Surrogate-model predictions

formula; functional; remark; ideal work of separation [J m⁻²]
L12 ThRh3(100) on cubic RbI(110); surrogate r²SCAN+rVV10; this method failed a lab check: work of separation; 0.91